Task: estimate the ML-r2SCAN+rVV10 result for amorphous La56Zr44 oxide (remark: a learned potential made the glass).
Answer: Young's modulus 99 GPa

Q: What does ML-r2SCAN+rVV10 give for a-ZnO–SnO₂–P₂O₅–GeO₂ (47.3 mol% ZnO, 30.8 mol% SnO₂, 9.9 mol% P₂O₅, 12.1 mol% GeO₂) (remark: a learned potential made the glass)?
A: The Young's modulus is 89 GPa.

Task: estimate the ML-r2SCAN+rVV10 result for a-Ta₂O₅–Bi₂O₃ (74 mol% Ta₂O₅, 26 mol% Bi₂O₃) (remark: a learned potential made the glass).
Answer: Young's modulus 78 GPa

Q: What does ML-r2SCAN+rVV10 give for In₈₅Zr₁₅ amorphous alloy (2.627 g/cc) (remark: a learned potential made the glass)?
A: The Young's modulus is 74 GPa.

Q: What does ML-r2SCAN+rVV10 give for amorphous Sc37Hf24Ni19Sr20 oxynitride with 25% N (remark: a learned potential made the glass)?
A: The Young's modulus is 109 GPa.

Task: estimate the ML-r2SCAN+rVV10 result for amorphous Al69B17Si14 oxide (remark: a learned potential made the glass).
Answer: Young's modulus 120 GPa

Q: What does ML-r2SCAN+rVV10 give for a-Te₅₇S₁₉Sb₁₇Ge₇ (remark: a learned potential made the glass)?
A: The Young's modulus is 20 GPa.

Q: What does ML-r2SCAN+rVV10 give for a-SiO₂-GeO₂ (molar ratio 88:12) (remark: a learned potential made the glass)?
A: The Young's modulus is 65 GPa.

Task: estimate the ML-r2SCAN+rVV10 result for amorphous Si56Cu22Na14Y8 oxide (remark: a learned potential made the glass).
Answer: Young's modulus 64 GPa

Task: estimate the ML-r2SCAN+rVV10 result for a-Sb₄₄As₂₇Se₁₆Te₁₃ (remark: a learned potential made the glass).
Answer: Young's modulus 27 GPa

Q: What does ML-r2SCAN+rVV10 give for a-SiO₂–Al₂O₃–ZrO₂ (69.3 mol% SiO₂, 11.7 mol% Al₂O₃, 19 mol% ZrO₂) (remark: a learned potential made the glass)?
A: The Young's modulus is 77 GPa.

Task: estimate the ML-r2SCAN result for Co₄₈B₃₂Hf₂₀ amorphous alloy (remark: a learned potential made the glass; the modulus is about 15% above a fully relaxed glass's).
Answer: Young's modulus 195 GPa

Q: What does ML-r2SCAN+rVV10 give for amorphous Sb16Ti44Se40 (remark: a learned potential made the glass)?
A: The Young's modulus is 60 GPa.

Q: What does ML-r2SCAN+rVV10 give for a-Y₂O₃-ZrO₂ (molar ratio 88.7:11.3) (remark: a learned potential made the glass)?
A: The Young's modulus is 113 GPa.

Task: estimate the ML-r2SCAN+rVV10 result for a-SiO₂-TiO₂ (molar ratio 72:28) (remark: a learned potential made the glass).
Answer: Young's modulus 63 GPa

Q: What does ML-r2SCAN give for amorphous Mo53B36Si11 (remark: a learned potential made the glass; the modulus is about 15% above a fully relaxed glass's)?
A: The Young's modulus is 256 GPa.

Q: What does ML-r2SCAN+rVV10 give for a-Al₂O₃–ZnO–SnO₂ (49.3 mol% Al₂O₃, 26.9 mol% ZnO, 23.9 mol% SnO₂) (remark: a learned potential made the glass)?
A: The Young's modulus is 144 GPa.

Q: What does ML-r2SCAN+rVV10 give for a-ZnO–GeO₂–WO₃–Li₂O (52.4 mol% ZnO, 25.1 mol% GeO₂, 17.8 mol% WO₃, 4.7 mol% Li₂O) (remark: a learned potential made the glass)?
A: The Young's modulus is 68 GPa.

Q: What does ML-r2SCAN+rVV10 give for a-Ti₀.₉₃In₀.₀₇O₀.₇₉N₀.₇₉ (remark: a learned potential made the glass)?
A: The Young's modulus is 156 GPa.

Q: What does ML-r2SCAN+rVV10 give for amorphous Al18Ge36S46 (remark: a learned potential made the glass)?
A: The Young's modulus is 52 GPa.

Task: estimate the ML-r2SCAN+rVV10 result for a-Al₂O₃–Nb₂O₅–La₂O₃ (66 mol% Al₂O₃, 31 mol% Nb₂O₅, 3 mol% La₂O₃) (remark: a learned potential made the glass).
Answer: Young's modulus 125 GPa

Task: estimate the ML-r2SCAN+rVV10 result for amorphous Hf74Ca14La12 oxide (remark: a learned potential made the glass).
Answer: Young's modulus 124 GPa

Task: estimate the ML-r2SCAN+rVV10 result for a-Te₆₂Ge₂₀Se₁₈ (remark: a learned potential made the glass).
Answer: Young's modulus 18 GPa

Task: estimate the ML-r2SCAN+rVV10 result for a-Al₀.₄₉Si₀.₃Ba₀.₂₁O₀.₅₃N₀.₆₈ (remark: a learned potential made the glass).
Answer: Young's modulus 119 GPa